Surrogate-model predictions for possibly hypothetical materials

Calculations on amorphous B42Li37Si21 oxide with ML-r²SCAN+rVV10 (remark: a learned potential made the glass) yield a Young's modulus of 55 GPa.